Surrogate-model predictions

According to ML-estimated HSE06, Sr at an In site beside Lu replacing an In atom in cubic In2O3 has a binding energy (positive if they attract) (between neutral defects) of 0.11 eV.

At the ML-estimated HSE06 level, a single Be atom replacing Si in the first coordination shell of Fe at an interstitial site in silicon shows an energy gain upon Be_Si(-2) + Fe_i(+1) + h⁺ → Be_Si–Fe_i(0) of 1.56 eV.

At the ML-HSE06 level, the nearest-neighbour configuration of substitutional Re on the Zn site and a vacancy left by a missing O atom in wurtzite ZnO (P63mc) shows a binding energy (attraction positive) for Re_Zn(+2) + v_O(+2) → Re_Zn–v_O(+4) of -1.65 eV.

According to estimated HSE06, the La_Zr-Mg_Zr complex in Hf0.5Zr0.5O2 in hafnia's polar orthorhombic form, with Hf and Zr in alternate (001) planes has a neutral complex dissociation energy of 1.24 eV.

According to ML-estimated HSE06, a single Be atom replacing Si as a nearest neighbour of a single F interstitial in α-quartz SiO2 has a binding energy of the pair in charge state -2 of 0.03 eV.

According to estimated HSE06, Hf replacing a B atom paired with Ta replacing a B atom in BN (F-43m) has a binding energy evaluated at the valence band's top of -1.01 eV.

At the estimated HSE06 level, Ge on the Ga sublattice adjacent to the B_Ga substitutional defect in zinc-blende GaAs shows a binding energy for all-neutral constituents of -0.03 eV.

According to surrogate HSE06, Ta occupying one Hf site directly beside an interstitial C atom in monoclinic HfO2 (P21/c) has a binding energy of the -2 complex of 0.82 eV.

At the estimated HSE06 level, Al on In's site next to Re on In's site in zinc-blende InP (F-43m) shows an energy released by the reaction Al_In(0) + Re_In(+2) → Al_In–Re_In(+2) of -0.05 eV.

According to ML-estimated HSE06, a nearest-neighbor pair of a vacancy on the Al site and the Al vacancy in wurtzite AlN (P63mc) has a E_B (neutral) of 0.84 eV.

According to estimated HSE06, Li at a Zn site next to interstitial Ni in zinc-blende ZnSe (F-43m) has a binding energy when E_F lies at mid-gap of 0.51 eV.

According to surrogate HSE06, Lu on Ti's site next to Si on O's site in anatase TiO2 (I41/amd) has a E_B (neutral) of 2.28 eV.